ML-r2SCAN+rVV10 with HSE06 band edges predicts that R-3c Ba3W2O9(11-23) on C2/c NdNbO4(010) (remark: 4f levels left out) has a hole barrier from Ba₃W₂O₉ into NdNbO₄ of 0.20 eV.
ML-r2SCAN+rVV10 with HSE06 band edges predicts that Fm-3m calcium fluoride (111) contacted by P6/mmm tantalum diboride (10-11) (remark: this method failed a lab check) has an electron injection barrier of 3.20 eV.
ML-r2SCAN+rVV10 predicts that amorphous N66Zr15Al13Si6 oxide (remark: a learned potential made the glass) has an E of 50.4 GPa.
ML-DFT (r2SCAN) gives In1 Mn2 Pd8 (C2/m) a plasma energy of 3.47 eV.
ML-r2SCAN on a learned potential's paths predicts that migration of the indium interstitial in Ag1 In1 Pt1 Zn1 (F-43m) (path: the easiest) has a migration energy barrier of 0.20 eV.
ML-r2SCAN+rVV10 predicts that amorphous Al55Fe26La19 oxide (remark: a learned potential made the glass) has a density (d) of 4.39 g cm⁻³.
ML-DFT (r2SCAN) predicts that SrMg2Zn12Cu3 (I-4m2) has a plasma energy of 4.87 eV.
ML-r2SCAN+rVV10 predicts that the PtOTe₂ bilayer (remark: this method failed a lab check) has a W_sep of 0.435 J m⁻².
ML-r2SCAN+rVV10 with HSE06 band edges predicts that the P-4m2 InGaAs₂(112) [zincblende (110)]/P4₁2₁2 silica(100) heterointerface has a hole barrier from InGaAs₂ into SiO₂ of 3.53 eV.
ML-r2SCAN+rVV10 gives a-Si₀.₅₈Y₀.₁₇Ca₀.₁₃Al₀.₁₂Ox (remark: a learned potential made the glass) a formation energy E_f of -3.22 eV per atom.
an ML model of a dielectric-dependent hybrid+SOC gives Na0.5Ag0.5TaO3/CaZrO3 on SrTiO3(001) (remark: this method failed a lab check) a hole barrier from Na₀.₅Ag₀.₅TaO₃ into CaZrO₃ of 0.89 eV.
ML-r2SCAN+rVV10 with HSE06 band edges predicts that the Ti-terminated tetragonal perovskite-structured lead titanate (100)–cobalt(0001) interface has an electron injection barrier of 0.80 eV.